crystal & theory & remark & static relative permittivity \\
\hline
amorphous Al$_{0.43}$Sc$_{0.25}$Si$_{0.2}$Ba$_{0.12}$O$_{x}$ & ML-r²SCAN & a learned potential made the glass & 10.1 \\